Every entry in this file is a machine-learned estimate of what the listed functional would return, not a calculated or measured result. Some random noise has been added.

This section concerns the (Pt_{i}–Cr_{i}) defect complex in germanium, whose pair binding energy (neutral pair from neutral constituents, positive = bound) in ML-estimated HSE is about 0.9 eV.
Estimated pair binding energy (neutral pair from neutral constituents, isolated defects minus complex) for a Br–Ta defect pair (BrGe–TaGe) in zinc-blende Si₀.₅Ge₀.₅ (ordered mixed crystal) (ML-estimated HSE): about 1.3 eV.
We report the ML-estimated r²SCAN+rVV10 relaxed separation energy per unit area for an overlayer of Rh (111) on rock salt-structured VN (001) with hydrogen at a coverage of 0.19 ML at the buried interface (remark: this method has passed no lab check, and failed one on pairs that react) as about 2.1 J m⁻².
Modelling Al substituting for Hf paired with B substituting for Hf (Al<sub>Hf</sub>–B<sub>Hf</sub>) in ferroelectric orthorhombic HfO<sub>2</sub> with ML-estimated HSE, one finds that the pairing energy (positive means attraction) for neutral pair from neutral constituents is about 1.0 eV.
At the ML-estimated HSE level, the binding energy (positive if they attract) (between neutral defects) for an Au_In-Sb_As pair in CuAu-type In0.5Ga0.5As (ordered alloy phase) is 0.3 eV.
Checked the ML-estimated r²SCAN film-substrate work of separation (including relaxation, with the impurity remaining on the surface where it is more stable) for the Tl (0001)/Ti-terminated 211 MAX-structured Ti2AlN (0001) junction incorporating carbon at a dose of 7.0e14 cm^-2 (remark: not checked against measurements) and got about 1.49 J m⁻².
